# Neural-network predictions for known or invented materials

Calculations on the (011) surface of SiTi3O8 [P2/c] with ML-DFT (r2SCAN) yield an E_vac − E_VBM of 8.0 eV.